Approximate values from a learned model (not calculations).

We ran ML-HSE06 on Zr2Ta5Te2Pd2Se8 in F-43m, cubic and found that its predicted band gap is 0.00 eV.